Values estimated by a neural network for real and hypothetical materials (not calculations)

the Si2N2O(010)/Bi(0001) interface was studied in ML-r2SCAN+rVV10 (remark: this method failed a lab check), where its work of separation equals 0.47 J/m^2.
The Se_Ba defect in BaMg2Se3 (space group Cc, #9) was studied in ML-r2SCAN+rVV10 with HSE06 band edges (remark: further charges may be stable), where its (0/-) defect level above the top of the valence band equals 1.73 eV.
Within ML-r2SCAN+rVV10, the Mo2C(101)/Rh(001) interface (remark: this method failed a lab check) is found to have a work of separation of 4.77 J/m^2.
Within ML-r²SCAN, Mg3PTe4 (space group Pmn2_1, #31) (at 300 K) is found to have a k_L (no isotope scattering) of 2.54 W m-1 K-1.
Within ML-r²SCAN, NbPt2 on InAs(001) is found to have an interface energy of 1.06 J/m^2.
Within ML-r²SCAN, Si11As7 (space group P2/m, #10) is found to have a κ_L (avg., isotopically pure, 300 K, r2SCAN-BTE) of 24.4 W m-1 K-1.
Within ML-r²SCAN, the (102) IrNpCu surface (space group P4/nmm, #129) is found to have a surface formation energy of 1.43 J/m^2.
The dilute B_Sb defect in antimony (space group Cmce, #64) was studied in ML-r2SCAN+rVV10, where its enthalpy of solution from the pure element equals 2.00 eV.
Within ML-r2SCAN with HSE06 band edges, the V_As defect in NbO5As (space group P4/n, #85) (in the growth that favours it most) (remark: further charges may be stable) is found to have a defect formation energy E^f for a mid-gap Fermi level of 7.06 eV.
SrSeO4 (space group I41/amd) was studied in ML-r²SCAN, where its optical permittivity ε_opt equals 2.69.
bismuth mononitride (space group R-3m, #166) was studied in ML-r2SCAN+rVV10, where its E_f equals 0.26 eV atom⁻¹.
Within ML-r²SCAN, an amorphous SiO2–HfO2 dielectric stack whose Ce–Pm–O interlayer contains 3.6×10¹⁴ cations per square centimetre (50% Ce and 50% Pm) (remark: a learned potential made the glass; this method failed a lab check; the HfO2 is largely crystalline) is found to have a ΔV_T of -0.506 V.
Within ML-r²SCAN, Ta2ZrScN4 (space group P2/m, #10) is found to have a B_0 of 295 GPa.
LiMgVO4 (space group P4122) was studied in ML-r2SCAN+U, where its estimated electronic band gap equals 3.63 eV.
CuBr(110) on a SrWO4(001) substrate was studied in ML-r2SCAN+rVV10 (remark: this method failed a lab check), where its work of separation equals 0.38 J/m^2.